Output of a DFT surrogate for known or invented materials

When PrLa<sub>2</sub>B<sub>2</sub>C (space group No. 139) is calculated with ML-r²SCAN, the phonon zero-point energy E<sub>ZP</sub> is 51.7 meV atom⁻¹. We ran ML-r2SCAN shifted to the HSE06 gap on CaMnIrO<sub>6</sub> (space group No. 149) and found that its real refractive index (589 nm) is 3.24. When Tb<sub>5</sub>Ni<sub>2</sub>Sb (space group No. 140) is calculated with ML-r²SCAN, the reflectivity for light of wavelength 633 nm is 53.2 %. When Tl5Ge3Cl12 (space group P-62m) is calculated with ML-r2SCAN+rVV10, the min. plasma freq. is 0.44 eV. When PtZnPb (space group No. 216) is calculated with ML-r²SCAN, the ρ<sub>0λ</sub> product is 9.9 ×10⁻¹⁶ Ω m². When BaIrS3 (space group Cmcm) is calculated with ML-r²SCAN, the unscreened free-carrier plasma energy ħω_p is 1.68 eV. We ran ML-r²SCAN on Ba3P6O6N8 (space group P-3) and found that its elastic stiffness C12 is 65 GPa. We ran ML-r²SCAN on Y<sub>6</sub>CoAs<sub>2</sub> (space group No. 44) and found that its ΔE<sub>f</sub> with SOC is -0.77 eV per atom. We ran ML-r²SCAN on TaV<sub>4</sub>Mo<sub>5</sub> (space group No. 123) and found that its cohesive energy per atom with spin-orbit coupling (SOC) is 5.56 eV per atom. We ran ML-r²SCAN on Zr3Ti3Cu26 (space group Amm2) and found that its transport spin polarization is -7 %. We ran ML-r²SCAN on Ta<sub>6</sub>FeRu (space group No. 139) and found that its min. plasma freq. is 3.26 eV. When Sb<sub>2</sub>Al<sub>3</sub> (space group No. 166) is calculated with ML-r²SCAN, the largest principal plasma frequency is 5.96 eV.